Machine-learning estimates for materials that may not exist (not first-principles results).

* (010) Mg4 Se3 Te1 surface in Pmn2_1, No. 31: ML-r2SCAN+rVV10 estimated surface electronic gap 2.93 eV
* BaS2 (barium disulfide) in I4/mcm, No. 140, (101) slab: ML-DFT-r2SCAN estimated surface electronic gap 1.66 eV
* (001) Ba2 Ca1 S4 Sn1 surface in P2/m, No. 10: ML-r2SCAN+rVV10 estimated surface electronic gap 1.57 eV
* BaS (barium sulphide) in Pm-3m, No. 221, (111) slab: ML-r2SCAN+rVV10 estimated surface electronic gap 1.79 eV
* (100) Lu2 Mo1 O6 surface in Pca2_1, No. 29: ML-DFT-r2SCAN estimated surface electronic gap 2.44 eV
* (011) Al1 N3 Sr3 surface in P2_1/c, No. 14: ML-DFT-r2SCAN estimated surface electronic gap 0.63 eV
* (100) Br3 F12 Fr3 Pd1 Ti1 surface in P-1, No. 2: ML-DFT-r2SCAN estimated surface electronic gap 1.37 eV
* Mg3Be4Te7 in P21, (101) surface: ML-r2SCAN+rVV10 estimated surface electronic gap 2.19 eV
* CaAs4S9 in P4/n, (001) surface: ML-r2SCAN+U estimated surface electronic gap 1.90 eV
* (110) Ca2 Ho1 O6 Ru1 surface in P2_1/c, No. 14: ML-DFT-r2SCAN (remark: 4f levels left out) estimated surface electronic gap 0.95 eV
* (010) Ge3 O8 surface in P2_1/c, No. 14: ML-r2SCAN+rVV10 estimated surface electronic gap 1.76 eV
* (001) Se4 Sr1 Zn2 surface in P2_1/m, No. 11: ML-r2SCAN+rVV10 estimated surface electronic gap 0.82 eV